CsAl2P2 (I4/mmm) by ML-r²SCAN → transverse wave speed c_T 2.64 km/s
Mn15B14Mo3Os2W8 (I4/m) by ML-r²SCAN → transverse wave speed c_T 3.64 km/s
LaRe2Si2 (Imma) by ML-r²SCAN → transverse wave speed c_T 3.05 km/s
La12AlGe5 (Immm) by ML-r²SCAN → transverse wave speed c_T 1.88 km/s